A fitted model's guesses for possibly hypothetical materials.

* amorphous Si62Zr38 oxynitride with 29% N: ML-r2SCAN+rVV10 (remark: a learned potential made the glass) mass density (ρ) 3.73 g/cm^3
* a-HfO₂-SiO₂-Al₂O₃ (molar ratio 72.3:23:4.7): ML-r2SCAN+rVV10 (remark: a learned potential made the glass) mass density (ρ) 7.38 g/cm^3